At the ML-hybrid DFT (HSE06) level, a-(SiO2)0.71(La2O3)0.187(Ta2O5)0.103 (remark: a learned potential made the glass) shows an estimated gap with tail states of 5.47 eV.
According to ML-hybrid DFT (HSE06), a-Ga13Sb14Te73 (remark: a learned potential made the glass) has an estimated band gap excluding tail states of 1.22 eV.
At the ML-r2SCAN+D3 level, amorphous As25Sb7Te45S23 (remark: a learned potential made the glass) shows an estimated band gap excluding tail states of 1.16 eV.
According to ML-hybrid DFT (HSE06), a-(Sc2O3)0.578(SiO2)0.276(Al2O3)0.095(La2O3)0.052 (remark: a learned potential made the glass) has an estimated gap with tail states of 5.34 eV.
According to ML-hybrid DFT (HSE06), a-(GeO2)0.54(Al2O3)0.263(Y2O3)0.102(Ta2O5)0.095 (remark: a learned potential made the glass) has an estimated gap with tail states of 5.00 eV.
At the ML-DFT (r2SCAN) level, La2O3-Ga2O3-Al2O3 glass (33 mol% Ga2O3 and 24 mol% Al2O3, balance La2O3) (remark: a learned potential made the glass) shows an estimated gap with tail states of 3.88 eV.
According to ML-hybrid DFT (HSE06), amorphous As86Al14 oxide (remark: a learned potential made the glass) has an estimated gap with tail states of 4.50 eV.
At the ML-hybrid DFT (HSE06) level, a-(Al2O3)0.576(SiO2)0.4(Y2O3)0.024 (remark: a learned potential made the glass) shows an estimated gap with tail states of 5.47 eV.